compound; space group; case; theory; remark; result
InZr4GeS2; P-6m2, #187; -; ML-r2SCAN; -; modulus of rigidity (G) 58 GPa
MoYSe3; R32, #155; temperature: 300; ML-r²SCAN+rVV10; -; isotopically pure average lattice thermal conductivity at 300 K (r2SCAN, BTE) 2.71 W/(m K)
Ga2Ge7; P63/mmc; -; ML-r2SCAN; -; modulus of rigidity (G) 46.0 GPa
Zr6CuGa2; P-62m; Ga and Cu on each other's sites, charge: 0; ML-r2SCAN; -; antisite pair formation energy (nearby sites) 0.64 eV
PdW4Ta5; P4/mmm, #123; -; ML-r2SCAN; -; Drude plasma energy ħΩ_p 4.88 eV
V2MnTe4S2; P-1, #2; -; ML-r2SCAN; without LO-TO splitting; highest Γ-point phonon frequency 351 cm^-1
ScK2RbP2O8; P-3m1, #164; (0001) facet; ML-r2SCAN; -; ionization potential (IP) 5.57 eV
tetragonal Na2HgO2(001) on orthorhombic Mg2SiO4(100); -; -; ML-r²SCAN+rVV10; this method failed a lab check; separation work 1.09 J m⁻²
Mg3Sn3P2I12; P3m1; -; ML-r2SCAN; -; ε_elec from r2SCAN 6.18
WO3; P6cc, #184; neutral W-site vacancy, W-rich growth conditions; ML-r2SCAN; -; defect formation enthalpy ΔHf 13.94 eV
Th2N2S; P-3m1; (01-11) surface; ML-r²SCAN+rVV10; -; ionization potential (IP) 4.48 eV
SnZr2C; P6_3/mmc, #194; (10-12) facet; ML-r2SCAN; -; surface energy γ 1.83 J m⁻²
SrSnO3/LaScO3 on KTaO3(001); -; -; an ML model of a dielectric-dependent hybrid + spin-orbit coupling; this method failed a lab check; conduction band offset Ec(second layer) − Ec(first layer) 2.46 eV
Ga9Al6P8N12; Cmmm, #65; (001) facet; ML-r²SCAN+U+rVV10; -; surface energy γ 0.80 J m⁻²
NiSi2(110)/GaSe monolayer junction; -; -; ML-r²SCAN+rVV10 with HSE06 band edges; this method failed a lab check; Schottky barrier to the conduction band 1.31 eV
NbZrHoO6; P2/m, #10; -; ML-PBE0; without LO-TO splitting; highest Γ-point phonon frequency 813 cm^-1